A fitted model's guesses (not calculations).

Compound & Space group & Case & Theory & Remark & Result \\
\hline
melt-quenched amorphous arsenic-antimony-selenium (28 at.% As, 8 at.% Sb and 64 at.% Se) & - & - & an ML model of a learned potential & - & density 4.46 g/cm³ \\
MgAl$_2$Te$_4$ & R$\bar{3}$m, #166 & Te-on-Al antisite defect & ML-DFT-HSE06 & further charges may be stable & transition level above valence band (0/-1) 0.49 eV \\
TiSe$_2$ contact to monolayer PtS$_2$ & - & - & ML-r2SCAN+rVV10 with HSE06 band edges & this method failed a lab check & electron barrier 1.18 eV \\
Na$_5$AgAl$_2$F$_{12}$ & R3, #146 & - & ML-DFT-r2SCAN & - & bulk modulus 56 GPa \\